Approximate values from a learned model for known or invented materials (not calculations):

[ML-r2SCAN meta-GGA] Co with B in solid solution (400 K): free energy of segregation to grain boundaries = -1.47 eV
[ML-r2SCAN meta-GGA] Zn in Ag at 550 K: free energy of segregation to grain boundaries = -0.14 eV
[ML-r2SCAN meta-GGA] Ru with Ta in solid solution (900 K): free energy of segregation to grain boundaries = -0.25 eV
[ML-r2SCAN meta-GGA] V in Mo at 450 K: free energy of segregation to grain boundaries = -0.03 eV
[ML-r2SCAN meta-GGA] Ag with Br in solid solution (500 K): free energy of segregation to grain boundaries = -0.55 eV
[ML-r2SCAN meta-GGA] Ru with Hg in solid solution (650 K): free energy of segregation to grain boundaries = -0.89 eV
[ML-r2SCAN meta-GGA] Al with Zr in solid solution (700 K): free energy of segregation to grain boundaries = -0.43 eV
[ML-r2SCAN meta-GGA] Rh with Sn in solid solution (700 K): free energy of segregation to grain boundaries = -0.53 eV